Surrogate-model predictions

| compound | method | remark | work of separation [J/m²] |
|---|---|---|---|
| AgMg(110) coating on HfGeO4(112) | surrogate r2SCAN+rVV10 | this method failed a lab check: a work of adhesion's change between two substrates | 1.88 |